Calculated results with some random noise added

* ferroelectric orthorhombic HfO2, nearest-neighbor pair of Mg in place of one Hf atom and Mg at a Hf site: approximate HSE06 (remark: Mg_Hf–Mg_Hf(-4) may not be converged) -2/-4 ionization level above the VBM 2.09 eV
* Si2N2O in Cmc21, As_N + V_N complex with charge +1, orthorhombic: approximate r2SCAN (remark: The program warned of excitonic_instability at the lowest form or on the highest hop, so an electronic state may not be the lowest; At the highest saddle the closed shell isn't the lowest electronic state) migration barrier (along [0 0 1]) 4.59 eV
* Sc2O3, interstitial Au atoms in charge state +1, bixbyite: approximate r2SCAN rate-limiting migration barrier (in all three dimensions) 1.52 eV
* C in Fd-3m, O_C + V_C complex in charge state -1, diamond-cubic, unpaired electrons: 3: approximate r2SCAN (remark: The lowest form's or the saddle's largest moves, in the smaller cell and then in HSE06, add up to over 0.8 Å, so HSE06's value is less sure; If the spin changes on the way, to 1 unpaired electrons, the barrier in r2SCAN could be as low as 4.81 eV; If the spin changes on the way, to 1 unpaired electrons, the barrier in HSE06 could be as low as 5.16 eV) energy barrier for diffusion (excluding formation) (in all three dimensions) 4.63 eV
* α-quartz SiO2, complex of tin at a silicon site and a K_i interstitial: approximate HSE06 (remark: the host may rearrange around Sn_Si–K_i(-1)) transition level below conduction band (+1/-1) 3.13 eV
* wurtzite AlN in P63mc, Sc replacing an Al atom beside Li replacing an Al atom: approximate HSE06 binding energy of the neutral pair 0.54 eV
* m-ZrO2, Y on the Zr sublattice next to Ga substituting for Zr: approximate HSE06 binding energy (positive if they attract) (Fermi level at the conduction band's bottom) 0.1 eV
* crystalline InGaZnO4, with Ga and Zn ordered in rows, V_Zn vacancy next to interstitial hydrogen: approximate HSE06 binding energy at E_F = the conduction band's bottom 2.42 eV
* 4H-SiC, Ga_Si-S_C pair: approximate HSE06 fixed-charge binding energy for Ga_Si(-1) + S_C(+2) → Ga_Si–S_C(+1) 1.32 eV
* ZrSiO4, interstitial C atom [-2], zircon-type: approximate HSE06 migration barrier (along [1 0 0]) 2.05 eV
* β-Ga2O3, nearest-neighbour configuration of the Ti-on-Ga substitution and one H atom in an interstitial position: approximate HSE06 (remark: at or just beyond a band edge in HSE06) transition level below conduction band (+1/-1) -0.49 eV
* zinc-blende InP in F-43m, substitutional Se on the P site next to the V_P defect: approximate HSE06 (remark: the host may rearrange around Se_P–v_P(0)) binding energy (positive if they attract) (Se_P(+1) + v_P(-1) → Se_P–v_P(0)) 0.62 eV
* zinc-blende GaP, Mn interstitial carrying total charge +2, unpaired electrons: 5: approximate HSE06 kinetic barrier to long-range diffusion (in all three dimensions) 1.15 eV
* HfZrO4 in Pc, substitutional Ta on the Hf site adjacent to the Al-on-Hf substitution, an ordered alloy: approximate HSE06 transition level above valence band (+1/0) 1.61 eV
* h-BN, N_B substitutional defect with Mg at a site normally held by B as its nearest neighbour: approximate HSE06 +1/0 charge-state transition energy above the VBM 2.35 eV
* bcc Mo, Pd_Mo bound to a nearest-neighbour Mo vacancy: approximate r2SCAN energy barrier for diffusion (excluding formation) (in all three dimensions) 1.22 eV
* Al2O3 in C2/m, interstitial Mn with charge 0, θ-phase, unpaired electrons: 3: approximate r2SCAN activation energy for migration (along [0 1 0]) 0.01 eV
* ZnSe in F-43m, migration of interstitial P, zinc-blende, charge +1: approximate r2SCAN migration barrier (in all three dimensions) 0.99 eV
* β-Si3N4 in P63/m, complex of C in place of one Si atom and Mg substituting for Si: approximate HSE06 position of the -1/-2 level above the VBM 2.28 eV
* wurtzite GaN, B at a site normally held by Ga in the first coordination shell of a single Fe atom replacing Ga: approximate HSE06 charge-neutral pair binding energy -0.07 eV
* hexagonal La2O3 in P-3m1, Al_La-V_La complex: approximate HSE06 (remark: the host may rearrange around Al_La–v_La(0); Al_La–v_La can rearrange into a lower defect; the host may rearrange around v_La(0)) binding energy of the pair in charge state 0 0.04 eV
* tetragonal SrTiO3, P_i in the +5 charge state: approximate r2SCAN rate-limiting migration barrier (in all three dimensions) 2.36 eV
* 2H-MoS2 in P63/mmc, P atom occupying a S site paired with W on the Mo site: approximate HSE06 binding energy (positive if they attract) (between neutral defects) 0.68 eV
* rutile SnO2, nearest-neighbour configuration of a single H interstitial and a vacancy on the Sn sublattice: approximate HSE06 (remark: the host may rearrange around v_Sn–H_i(0); v_Sn–H_i can rearrange into a lower defect) 0/-2 thermodynamic level (from VBM) 2.28 eV
* zinc-blende GaAs in F-43m, As replacing a Ga atom next to Se in place of one As atom: approximate HSE06 pair binding energy for a Fermi level at the conduction band's bottom 0.68 eV
* diamond cubic Si, Sb_Si-Si_i complex: approximate HSE06 neutral complex dissociation energy 0.5 eV
* fluorite CaF2, vacancy on the F sublattice adjacent to Y at a site normally held by Ca: approximate HSE06 energy gain upon Y_Ca(+1) + v_F(-1) → Y_Ca–v_F(0) 0.55 eV
* cubic Y2O3 in Ia-3, complex of a vacant O site and a H_i interstitial: approximate HSE06 fixed-charge binding energy (q = +3) -0.71 eV
* rhombohedral LaAlO3 in R-3c, complex of the Hf_Al substitutional defect and a single Mg atom replacing Al at nearest-neighbour separation: approximate HSE06 transition level below conduction band (+2/+1) 5.25 eV
* zinc-blende GaSb in F-43m, complex of Zn occupying one Ga site and the V_Ga defect at nearest-neighbour separation: approximate HSE06 charge-conserving binding energy for Zn_Ga(-1) + v_Ga(-1) → Zn_Ga–v_Ga(-2) 0.45 eV
* rock-salt MgO, vacancy on the Mg sublattice next to a single Li atom replacing Mg: approximate HSE06 energy gain upon Li_Mg(-1) + v_Mg(-2) → Li_Mg–v_Mg(-3) -1.18 eV
* HfSiO4 in I41/amd, complex of substitutional B on the Si sublattice and F replacing an O atom: approximate HSE06 transition level for 0/-2 relative to the VBM 6.64 eV